Estimates, from a fitted model

Parameter used for TmAgZnP2 (P-3m1) — ML-estimated lattice constant c: 0.69 nm
Students should remember that CaMgF<sub>4</sub> (I4/mcm, #140) has an ML-estimated cell parameter c of 5.48 Å.
The ML-estimated lattice parameter c of Ti<sub>2</sub>Al<sub>0.75</sub>Ga<sub>0.25</sub>C (P6<sub>3</sub>/mmc, #194) (room temperature) is 17.5 Å.